At the ML-HSE06 level, Eu2MgNpO6 (C2/c, #15) shows a predicted band gap of 0.09 eV.